| Formula | Symmetry | Theory | Remark | Maximum zone-center phonon frequency (no LO-TO splitting) [cm-1] |
|---|---|---|---|---|
| monoclinic NiZnP2O7 | C2 | ML-r²SCAN | without LO-TO splitting | 1153 |